Machine-learning estimates, not calculations

When Be(i)(+2) in ZnS (zinc-blende) is calculated with surrogate HSE06, the activation energy for migration is 0.81 eV.